Estimated by a model fitted to DFT

β-Ga2O3, manganese-silicon pair (Mn_Ga–Si_O) by estimated HSE06 => binding energy Eb for neutral pair from neutral constituents (isolated defects minus complex) 0.78 eV
hexagonal BN, sulfur-nitrogen pair (S_N–N_i) by ML-HSE06 (remark: shallow levels aren't counted) => E(-/2-) - E_VBM 4.07 eV
wurtzite GaN [P63mc], Si on N's site next to W on Ga's site by ML-HSE06 (remark: shallow levels aren't counted) => E(2+/+) - E_VBM 1.69 eV
3C-GaP, indium-beryllium pair (In_Ga–Be_i) by ML-HSE06 => binding energy Eb for (In_Ga-Be_i)^0 formed from In_Ga^0 + Be_i^0 (isolated defects minus complex) 0.13 eV
monoclinic ZrO2 [P21/c], Ba on Zr's site next to Be on Zr's site by estimated HSE06 => binding energy Eb for neutral pair from neutral constituents (isolated defects minus complex) 2.4 eV
cubic Sc2O3 [Ia-3, cubic], germanium-potassium pair (Ge_Sc–K_i) by surrogate HSE06 (remark: shallow levels aren't counted) => E(0/2-) - E_VBM 5.04 eV
zinc blende SiGe [F-43m, cubic], antimony-chromium pair (Sb_Ge–Cr_i), ordered alloy by surrogate HSE06 => binding energy Eb for (Sb_Ge-Cr_i)^+ formed from Sb_Ge^+ + Cr_i^0 (isolated defects minus complex) 0.16 eV
4H-SiC [P6_3mc, hexagonal], antimony-tin pair (Sb_C–Sn_Si) by ML-predicted HSE06 => binding energy Eb for (Sb_C-Sn_Si)^2+ formed from Sb_C^2+ + Sn_Si^0 (isolated defects minus complex) -0.3 eV
rock salt MgO, hafnium-sodium pair (Hf_Mg–Na_Mg) by ML-predicted HSE06 => binding energy Eb for (Hf_Mg-Na_Mg)^- formed from Hf_Mg^0 + Na_Mg^- (isolated defects minus complex) 0.18 eV
SiO2 [P3_221, trigonal], migration of the P_O–V_O pair, α-quartz, neutral charge state by ML-predicted HSE06 => migration barrier 4.28 eV
corundum (Al2O3), iron-gallium pair (Fe_Al–Ga_Al) by estimated HSE06 => binding energy Eb for Fermi energy at the conduction band edge (isolated defects minus complex) -0.99 eV
diamond-cubic Ge [Fd-3m, cubic], bismuth-lithium pair (Bi_Ge–Li_i) by ML-HSE06 (remark: shallow levels aren't counted) => E(2+/0) - E_VBM 0.58 eV
CaF2 [Fm-3m, cubic], silver-scandium pair (Ag_Ca–Sc_Ca) by ML-predicted HSE06 => binding energy Eb for neutral pair from neutral constituents (isolated defects minus complex) 6.45 eV
monoclinic HfO2 [P21/c], Ba on Hf's site next to a vacancy of Hf by ML-HSE06 => binding energy Eb for neutral pair from neutral constituents (isolated defects minus complex) 2.66 eV
zinc blende GaAs [F-43m, cubic], copper-chlorine pair (Cu_Ga–Cl_i) by surrogate HSE06 (remark: shallow levels aren't counted) => E(+/0) - E_VBM 0.03 eV
wurtzite AlN [P6_3mc, hexagonal], molybdenum-sulfur pair (Mo_Al–S_N) by estimated HSE06 (remark: shallow levels aren't counted) => E(3+/2+) - E_VBM 1.13 eV
tetragonal SrTiO3, manganese-sodium pair (Mn_Sr–Na_i) by surrogate HSE06 => binding energy Eb for (Mn_Sr-Na_i)^0 formed from Mn_Sr^- + Na_i^+ (isolated defects minus complex) 0.35 eV
InGaZnO4 [P2/m, monoclinic], strontium-vacancy pair (Sr_In–V_Ga), ordered alloy by ML-predicted HSE06 => binding energy Eb for neutral pair from neutral constituents (isolated defects minus complex) 1.28 eV
zircon-type HfSiO4, germanium-vacancy pair (Ge_Hf–V_Hf) by ML-predicted HSE06 (remark: shallow levels aren't counted) => E(2-/4-) - E_VBM 2.19 eV
Y2O3 [Ia-3, cubic], migration of the B_Y–V_Y pair, bixbyite, 3- charge state by surrogate r2SCAN => migration barrier 2.17 eV
cubic BAs [F-43m, cubic], arsenic-nitrogen pair (As_B–N_i) by ML-predicted HSE06 => binding energy Eb for Fermi energy at the valence band edge (isolated defects minus complex) 0.71 eV
Si2N2O [Cmc21], K on Si's site next to Nb on Si's site by ML-estimated HSE06 => binding energy Eb for (K_Si-Nb_Si)^2+ formed from K_Si^+ + Nb_Si^+ (isolated defects minus complex) 0.35 eV
diamond cubic Si [Fd-3m, cubic], silver-nickel pair (Ag_Si–Ni_Si) by ML-estimated HSE06 => binding energy Eb for Fermi energy at the valence band edge (isolated defects minus complex) 1.48 eV
hexagonal La2O3, beryllium-lithium pair (Be_La–Li_La) by ML-predicted HSE06 => binding energy Eb for (Be_La-Li_La)^3- formed from Be_La^- + Li_La^2- (isolated defects minus complex) 0.03 eV
NiSi2 [Fm-3m, cubic], migration of the Sn_Si–V_Si pair, fluorite-type by ML-estimated r2SCAN => migration barrier 2.08 eV
GaSb [F-43m, cubic], migration of the Zr_Ga–V_Ga pair, zinc-blende, 1- charge state by surrogate r2SCAN => migration barrier 1.91 eV
HfZrO4 [Pc, monoclinic], rhenium-oxygen pair (Re_Zr–O_i), ordered alloy by estimated HSE06 (remark: shallow levels aren't counted) => E(5-/6-) - E_VBM 5.55 eV
α-quartz GeO2 [P3_121, trigonal], beryllium-sulfur pair (Be_Ge–S_O) by ML-predicted HSE06 (remark: shallow levels aren't counted) => E(+/0) - E_VBM 2.17 eV
ZnTe [F-43m, cubic], diffusion of interstitial tin, zinc-blende, neutral charge state by ML-r2SCAN => migration barrier 0.66 eV
SnO2 [P4_2/mnm, tetragonal], diffusion of interstitial bromine, rutile, 1- charge state by ML-r2SCAN => migration barrier 0.42 eV
B4 ZnO, hafnium-tin pair (Hf_Zn–Sn_Zn) by ML-HSE06 => binding energy Eb for (Hf_Zn-Sn_Zn)^2+ formed from Hf_Zn^2+ + Sn_Zn^+ + e⁻ (isolated defects minus complex) 0.03 eV
rutile TiO2 [P42/mnm], Ga on Ti's site next to S on O's site by ML-predicted HSE06 => binding energy Eb for Fermi energy at mid-gap (isolated defects minus complex) 0.33 eV